Estimated by a model fitted to DFT

cubic diamond (C), Sc occupying one C site and In substituting for C side by side | ML-estimated HSE06 (remark: shallow levels aren't counted) | +2/+1 level relative to the VBM: 0.24 eV
4H-SiC (P63mc), F atom occupying a C site paired with Ge substituting for C | ML-predicted HSE06 | binding energy (positive if they attract) (F_C(+1) + Ge_C(0) → F_C–Ge_C(+1)): 1.03 eV
zinc-blende ZnTe, Sb on Zn's site next to Si on Zn's site | surrogate HSE06 | binding energy (positive if they attract) (between neutral defects): 0.37 eV
wurtzite AlN, Ga on Al's site next to Sn on Al's site | ML-HSE06 | complex binding energy for total charge +1: 0 eV
beta-Si3N4 (P63/m), titanium on the silicon site next to zirconium substituting for silicon | ML-HSE06 | neutral binding energy: 0.09 eV
Cu2O (Pn-3m), nearest-neighbor pair of an extra, interstitial C atom and Be at a Cu site | ML-predicted HSE06 | binding energy when E_F lies at the conduction band's bottom: 1.71 eV
c-Si, Li_i interstitial next to interstitial N | ML-estimated HSE06 (remark: shallow levels aren't counted) | transition level above valence band (+1/0): 0.17 eV
zinc-blende GaSb, V_Sb-N_i pair | ML-predicted HSE06 | equilibrium binding energy at the valence band's top: 1.57 eV
α-Al2O3, C substituting for O in the first coordination shell of the K_i defect | ML-predicted HSE06 | fixed-charge binding energy for C_O(+4) + K_i(+1) → C_O–K_i(+5): -0.88 eV
WSe2 (P63/mmc), Ni interstitial in the +2 charge state, bulk 2H | ML-predicted HSE06 | activation energy for migration: 1.13 eV
sphalerite ZnSe, nearest-neighbour configuration of a single Ti atom replacing Zn and substitutional B on the Zn site | ML-predicted HSE06 (remark: shallow levels aren't counted) | transition level above valence band (+3/+2): 0.63 eV
orthorhombic Si2N2O, substitutional arsenic on the silicon sublattice next to tellurium at an oxygen site | ML-estimated HSE06 | binding energy for E_F pinned at mid-gap: 0.81 eV
α-quartz SiO2, complex of the C-on-O substitution and a single N interstitial at nearest-neighbour separation | estimated HSE06 | defect-pair binding energy for C_O(-2) + N_i(-1) → C_O–N_i(-3): -0.86 eV
zinc-blende InP, B on the In site paired with a vacant P site | ML-predicted HSE06 (remark: shallow levels aren't counted) | transition level below conduction band (0/-1): 0.05 eV
Ge-I, interstitial O adjacent to S at a site normally held by Ge | estimated HSE06 | association energy for S_Ge(+2) + O_i(0) → S_Ge–O_i(+2): 0.46 eV
wurtzite GaN (P63mc), Ta on the Ga sublattice as a nearest neighbour of the As_Ga substitutional defect | surrogate HSE06 | binding energy (Fermi level at the valence band's top): -1.69 eV
cubic CeO2, C at a Ce site next to a Zr atom occupying a Ce site | ML-estimated HSE06 (remark: shallow levels aren't counted) | thermodynamic +1/0 level above the valence band: 0.91 eV
monoclinic ZrO2, F_O substitutional defect immediately neighbouring substitutional Ba on the Zr site | ML-HSE06 (remark: shallow levels aren't counted) | transition level above valence band (+1/-1): 1.44 eV
monoclinic HfO2, single Ni interstitial and the Al-on-Hf substitution on neighbouring sites | estimated HSE06 | defect-pair binding energy for Al_Hf(-1) + Ni_i(0) → Al_Hf–Ni_i(-1): 0.86 eV
bixbyite Y2O3, Ca_Y-F_i pair | estimated HSE06 | binding energy of the -1 complex: 0.29 eV
hafnon, HfSiO4, first-neighbour pair formed by Na occupying one Si site and the N_i defect | ML-predicted HSE06 (remark: shallow levels aren't counted) | ε(+3/+2) − E_V: 0.04 eV
MgO (Fm-3m), H interstitial directly beside one Ba atom in place of a host Mg atom | ML-HSE06 (remark: shallow levels aren't counted) | E(+1/-1) − E_VBM: 4.89 eV
rutile (TiO2), Hf_Ti-C_i pair | estimated HSE06 | binding energy for all-neutral constituents: 0.09 eV
ZnO, +2 state of interstitially diffusing Si, wurtzite | estimated r2SCAN | migration barrier: 0.99 eV